Calculated results with some random noise added

Carbon at a nitrogen site next to substitutional calcium on the aluminum sublattice in wurtzite AlN (P63mc) was studied in approximate HSE06, where its thermodynamic 0/-1 level above the valence band equals 0.95 eV.
Within approximate r2SCAN, mobile interstitial As carrying total charge +1 in SiC (4H, unpaired electrons: 2) (remark: If the spin changes on the way, to 0 unpaired electrons, the barrier in HSE06 could be as low as 3.06 eV) is found to have a migration enthalpy (within the (0 0 1) plane) of 3 eV.
Within approximate HSE06, the V_O-H_i complex in baddeleyite (ZrO2) is found to have a pair binding energy at total charge -2 of 0.84 eV.
The Ca_Hf-V_O complex in monoclinic HfO2 was studied in approximate HSE06, where its binding energy (positive if they attract) (Ca_Hf(-2) + v_O(0) → Ca_Hf–v_O(-2)) equals 0.51 eV.
The 1NN complex of a single N atom replacing O with a single Mg atom replacing Ga in monoclinic Ga2O3 was studied in approximate HSE06 (remark: Mg_Ga–N_O(+1) is lower with its parts further apart; Mg_Ga–N_O(+1) has rearranged away from the named sites; the host may rearrange around Mg_Ga–N_O(+1)), where its binding energy (positive if they attract) (Mg_Ga(-1) + N_O(+2) → Mg_Ga–N_O(+1)) equals 0.9 eV.
Substitutional Sn on the In site paired with Sn occupying one Ga site at nearest-neighbour distance in crystalline InGaZnO4, with Ga and Zn ordered in rows was studied in approximate HSE06, where its neutral complex dissociation energy equals -0.14 eV.
Within approximate r2SCAN, Ta_i with charge +5 in ZrSiO4 (I41/amd) (zircon-type) is found to have a rate-limiting migration barrier (along [0 0 1]) of 1.85 eV.
Within approximate HSE06, the Al-on-Si substitution with the V_Si defect as its nearest neighbour in silicon is found to have a 0/-1 thermodynamic level below the CBM of 0.69 eV.
Within approximate HSE06, the Al_Ge-V_O complex in quartz-type GeO2 is found to have a 0/-1 level below the conduction band minimum of 1.53 eV.
Cl on O's site next to a vacancy of Al in sapphire (Al2O3) was studied in approximate HSE06 (remark: Cl_O–v_Al can rearrange into a lower defect; v_Al can rearrange into a lower defect), where its pair binding energy (Cl_O(+1) + v_Al(-2) → Cl_O–v_Al(-1)) equals 3.51 eV.
Within approximate HSE06, the first-neighbour pair formed by substitutional Hf on the La site and the Ge_La substitutional defect in hexagonal La2O3 (remark: the host may rearrange around Ge_La–Hf_La(0)) is found to have a distance of the +2/0 level below the conduction band of 1.61 eV.
Within approximate HSE06, Mg on the In sublattice with the In monovacancy as its nearest neighbour in zinc-blende InP (F-43m) (remark: Mg_In–v_In(0) can rearrange into a lower defect; the host may rearrange around Mg_In–v_In(0); Mg_In–v_In can rearrange into a lower defect; v_In can rearrange into a lower defect) is found to have a binding energy (positive if they attract) (Fermi level at mid-gap) of 0.95 eV.
Ga on As's site next to Se on As's site in ZB GaAs was studied in approximate HSE06, where its complex binding energy, Ga_As(-1) + Se_As(+1) → Ga_As–Se_As(0) equals 0.04 eV.
Within approximate r2SCAN, the Cl interstitial in the +1 charge state in zinc-blende ZnS is found to have a diffusion barrier (in all three dimensions) of 0.97 eV.
He atom at an interstitial site [0] in SnO2 (rutile) was studied in approximate r2SCAN, where its diffusion barrier (along [0 0 1]) equals 0.11 eV.
Within approximate HSE06, the V_Ge defect in the first coordination shell of a vacant Ge site in germanium (remark: v_Ge–v_Ge(0) may not be converged) is found to have a binding energy (positive if they attract) (between neutral defects) of 1.99 eV.
Within approximate HSE06, the Al_Sc-V_O complex in cubic Sc2O3 (Ia-3) is found to have a pair binding energy at total charge +1 of 0.56 eV.
Within approximate HSE06, a F atom occupying an O site next to a H atom at an interstitial site in rhombohedral LaAlO3 (R-3c) is found to have a complex binding energy, F_O(+1) + H_i(+1) → F_O–H_i(+2) of 0.16 eV.
Within approximate HSE06, a C_N substitution next to C at a Si site in β-Si3N4 is found to have an association energy for C_N(+1) + C_Si(+1) + h⁺ → C_N–C_Si(+3) of 0.55 eV.
Within approximate HSE06, F on O's site next to Ta on Hf's site in HfZrO4 (Pc) (an ordered alloy) (remark: F_O–Ta_Hf(-6) may not be converged; some electrons of F_O–Ta_Hf(-6) may be the host's own; Ta_Hf(-5) may not be converged) is found to have a defect-pair binding energy for F_O(-1) + Ta_Hf(-5) → F_O–Ta_Hf(-6) of 0.21 eV.
Within approximate r2SCAN, S_O with a neighbouring V_O with charge +2 in bixbyite In2O3 is found to have a migration barrier (in all three dimensions) of 2.34 eV.
Within approximate HSE06, B on Si's site next to N on O's site in sinoite (Si2N2O) is found to have a pair binding energy at total charge -2 of -1.49 eV.
Substitutional Be on the Zn sublattice diffusing with a Zn vacancy, q = -2 in zinc-blende ZnTe was studied in approximate r2SCAN, where its migration barrier (in all three dimensions) equals 1.75 eV.
The interstitial Pt atom in charge state 0 in WSe2 (bulk 2H) was studied in approximate HSE06, where its migration barrier (within the (0 0 1) plane) equals 1.23 eV.